Machine-learning estimates, not calculations

## ordered Hf0.5Zr0.5O2 [Pc, monoclinic], calcium substitutional on hafnium neighboring a phosphorus substitutional on oxygen, ordered alloy structure
ML-predicted HSE results
remark: shallow levels aren't counted
transition level above valence band (+3/+1): 2.48 eV

## β-Ga2O3, hafnium substitutional on gallium neighboring a tantalum substitutional on gallium
ML-estimated HSE results
binding energy (positive if they attract) (between neutral defects): 0.17 eV

## zinc-blende InP [F-43m], B on In's site next to interstitial Fe
ML-estimated HSE results
binding energy (positive if they attract) (B_In(0) + Fe_i(+2) → B_In–Fe_i(+2)): 0.43 eV

## wurtzite GaN, aluminum substitutional on gallium neighboring chlorine at an interstitial site
ML-HSE results
binding energy (positive if they attract) (Al_Ga(0) + Cl_i(+1) → Al_Ga–Cl_i(+1)): 0.26 eV

## hexagonal BN [P6_3/mmc, hexagonal], diffusion of interstitial cobalt, +1 charge state
ML-predicted HSE results
migration barrier: 0.22 eV

## ferroelectric orthorhombic HfO2, cadmium substitutional on hafnium neighboring a sulfur substitutional on oxygen
surrogate HSE results
binding energy (positive if they attract) (Cd_Hf(-2) + S_O(-1) → Cd_Hf–S_O(-3)): 0.41 eV

## molybdenite (MoS2) [P6_3/mmc, hexagonal], carbon substitutional on molybdenum neighboring iron at an interstitial site
ML-HSE results
remark: shallow levels aren't counted
transition level above valence band (0/-1): 1.3 eV

## α-Al2O3 [R-3c], Se on O's site next to interstitial Cu
estimated HSE results
binding energy (positive if they attract) (Se_O(+2) + Cu_i(+3) → Se_O–Cu_i(+5)): -1.42 eV